film of TiAl(101) on Si$_2$N$_2$O(110) | ML-r2SCAN+rVV10 (remark: this method failed a lab check) | wetting angle θ: 84 degrees
film of Ru(0001) on CaO(110) | ML-r2SCAN+rVV10 (remark: this method failed a lab check) | wetting angle θ: 119 degrees
K(110) on In2O3(110) (bixbyite structure) | ML-r2SCAN+rVV10 (remark: this method failed a lab check) | wetting angle θ: 0 degrees
film of Sn(100) on C54-structured TiSi$_2$(001) | ML-r2SCAN+rVV10 (remark: this method failed a lab check) | wetting angle θ: 0 degrees
AgMg(110) on Ta2O5(111) (B-type pentoxide structure) | ML-r2SCAN+rVV10 (remark: this method failed a lab check) | wetting angle θ: 89 degrees
film of Pt(111) on C-terminated W$_2$C(110) | ML-r2SCAN+rVV10 (remark: this method failed a lab check) | wetting angle θ: 42 degrees
film of NiAl(110) on WO$_3$(001) | ML-r2SCAN+rVV10 (remark: this method failed a lab check) | wetting angle θ: 122 degrees
film of Ir(001) on Mg-terminated KMgF$_3$(001) | ML-r2SCAN+rVV10 (remark: this method failed a lab check) | wetting angle θ: 146 degrees
film of Ni(001) on BaO(110) | ML-r2SCAN+rVV10 (remark: this method failed a lab check) | wetting angle θ: 118 degrees
film of Ag(001) on Li$_3$PO$_4$(010) | ML-r2SCAN+rVV10 (remark: this method failed a lab check) | wetting angle θ: 128 degrees
film of Y(0001) on MgF$_2$(110) | ML-r2SCAN+rVV10 (remark: this method failed a lab check) | wetting angle θ: 96 degrees
film of Sn(100) on Sr-terminated SrHfO$_3$(101) | ML-r2SCAN+rVV10 (remark: this method failed a lab check) | wetting angle θ: 77 degrees
film of Ni(111) on Ta-terminated Ta$_2$N(0001) | ML-r2SCAN+rVV10 (remark: this method failed a lab check) | wetting angle θ: 1 degrees
film of Rh(001) on corundum-structured In$_2$O$_3$(11$\bar{2}$0) | ML-r2SCAN+rVV10 (remark: this method failed a lab check) | wetting angle θ: 108 degrees
film of NiAl(110) on α-cristobalite-structured SiO$_2$(001) | ML-r2SCAN+rVV10 (remark: this method failed a lab check) | wetting angle θ: 98 degrees
film of TiAl(101) on LiF(001) | ML-r2SCAN+rVV10 (remark: this method failed a lab check) | wetting angle θ: 146 degrees